Rough figures, taken from calculations and perturbed at random

| compound | system | theory | remark | binding energy when E_F lies at the valence band's top [eV] |
|---|---|---|---|---|
| rhombohedral LaAlO3 | nearest-neighbor pair of an O vacancy and a vacancy on the Al site | approximate HSE06 | the host may rearrange around v_Al–v_O(+3); the host may rearrange around v_Al(+2); a lower state of v_Al(+2) may be missing | 0.88 |